Estimated by a model fitted to DFT

[ML-estimated r2SCAN+rVV10] C2/c BiVO4(010) on R-3m Cs2O(0001): work of separation W_sep = 0.6 J m⁻²
[ML-estimated r2SCAN+rVV10] Tl(0001)/ZrC(110) interface (remark: this method has passed no lab check, and failed one on pairs that react): work of separation W_sep = 1.8 J m⁻²